Surrogate-model predictions

With ML-HSE06, we obtain for I on O's site next to Nb on Zn's site in wurtzite ZnO a fixed-charge binding energy for I_O(+1) + Nb_Zn(+2) → I_O–Nb_Zn(+3) of -0.96 eV. Calculations on a Nb atom occupying a Si site paired with substitutional O on the N sublattice in orthorhombic Si2N2O with ML-HSE06 (remark: shallow levels aren't counted) yield a location of ε(+2/+1) above the valence band edge of 1.99 eV. With ML-HSE06, we obtain for a Hf_Zr substitution paired with nickel on the zirconium site in monoclinic ZrO2 (P21/c) a stabilization energy of the pair in Hf_Zr(0) + Ni_Zr(-3) → Hf_Zr–Ni_Zr(-3) of 0.05 eV. With ML-estimated HSE06, we obtain for Zn_Si + V_Si complex in charge state 0 in SiC (4H) a kinetic barrier to long-range diffusion of 5.38 eV. With ML-estimated HSE06, we obtain for the Te-on-O substitution in the first coordination shell of Mg occupying one Hf site in monoclinic HfO2 (P21/c) (remark: shallow levels aren't counted) a ε(+6/+4) − E_V of 0.6 eV. With ML-estimated r2SCAN, we obtain for Sb_Cu with a neighbouring V_Cu in Cu (fcc) a migration barrier of 0.85 eV. Calculations on vanadium (V, which isn't a vacancy) on Si's site next to interstitial Li in diamond cubic Si (Fd-3m) with ML-HSE06 hybrid DFT (remark: shallow levels aren't counted) yield a transition level above valence band (+2/+1) of 0.16 eV. Calculations on a Hf_Ge substitution paired with substitutional Mg on the Ge sublattice in quartz-type GeO2 with ML-predicted HSE06 yield a binding energy associated with Hf_Ge(0) + Mg_Ge(-1) → Hf_Ge–Mg_Ge(-1) of 0.55 eV. Calculations on indium in place of one gallium atom paired with a Sn_Ga substitution in wurtzite GaN (P63mc) with ML-estimated HSE06 yield a complex binding energy with E_F at the conduction band's bottom of -0.02 eV. With ML-predicted HSE06, we obtain for vacancy-mediated As diffusion in AlN (P63mc) (wurtzite, on Al's site, paired with a vacancy of Al, charge -3) a hopping barrier for long-range diffusion of 2.72 eV. With ML-predicted r2SCAN, we obtain for C on Co moving with a neighbouring V_Co in CoSi2 (Fm-3m) (fluorite-type) a migration barrier of 2.59 eV. Calculations on an interstitial Cu atom with Fe occupying one Sn site as its nearest neighbour in rutile SnO2 (P42/mnm) with estimated HSE06 yield a pair binding energy (Fe_Sn(0) + Cu_i(+1) → Fe_Sn–Cu_i(+1)) of 0.51 eV.